rhombohedral RbLiPb2Br6 (R3, no. 146)
functional: ML-r2SCAN shifted to the HSE06 gap + spin-orbit coupling
estimated onset above band gap: 0.042 eV

C14H12MnI2O4S (P-1)
functional: ML-r2SCAN+rVV10 shifted to the HSE06 gap
estimated onset above band gap: 0.110 eV

trigonal ThSe2 (P-3m1, no. 164)
functional: ML-r2SCAN+rVV10 shifted to the HSE06 gap
estimated onset above band gap: 0.469 eV

monoclinic CuClF10 (P2_1/c, no. 14)
functional: ML-r2SCAN+rVV10 shifted to the HSE06 gap
estimated onset above band gap: 0.052 eV

K2Cr2NpSe6 (C2/m)
functional: ML-r2SCAN+rVV10 shifted to the HSE06 gap
estimated onset above band gap: 0.241 eV

Ba3O2(PO4) (Cmc21)
functional: ML-r2SCAN shifted to the HSE06 gap
estimated onset above band gap: 0.037 eV

TlScP2Se6 (P-1)
functional: ML-r2SCAN+rVV10 shifted to the HSE06 gap
estimated onset above band gap: 0.242 eV

monoclinic LaSbTe3 (P2_1/m, no. 11)
functional: ML-r2SCAN shifted to the HSE06 gap + spin-orbit coupling
estimated onset above band gap: 0.187 eV